* triclinic Y₁₁TcF₃₆ in P1: ML-DFT (r2SCAN) formation energy -3.9 eV/atom